Estimates for ideal, clean interfaces

compound; method; remark; W_sep [J/m^2]
Pnma Sb2S3(100) on Pn-3m SiC2N4(110); ML-predicted r2SCAN+rVV10; -; 0.17
Mo3Ge (100) deposited on CdUO4 (010); ML-predicted r2SCAN+rVV10; this method failed a lab check: work of separation; 2.06
Pm-3n W(110) on Fm-3m PbS(100); ML-predicted r2SCAN+rVV10; this method failed a lab check: work of separation; 2.72
In2Si2O7 (010) deposited on Cs2PtCl6 (111); ML-predicted r2SCAN+rVV10; -; 0.57
Fm-3m La(100) on Pm-3m TbZn(100); ML-predicted r2SCAN+rVV10; -; 2.2
Si-terminated Mo3Si (110) (A15 type) covered by Os (0001); ML-predicted r2SCAN+rVV10; this method has passed no lab check, and failed one on pairs that react; 5.07
I4/mmm Ca2ZnN2(001) on Pnma TlAgTe(100); ML-predicted r2SCAN+rVV10; -; 0.52
Hf3Si2 (100) deposited on NbP (103); ML-predicted r2SCAN+rVV10; -; 3.2
VRh3 (100) deposited on MoP (0001); ML-predicted r2SCAN+rVV10; -; 5.85
cubic ZnS (110) deposited on LaTaO4 (100); ML-predicted r2SCAN+rVV10; -; 0.87
LuIr2 (110) deposited on CoGa (110); ML-predicted r2SCAN+rVV10; -; 3.69
monoclinic Ga2O3 (100) deposited on Na3AgO2 (110); ML-predicted r2SCAN+rVV10; -; 1.2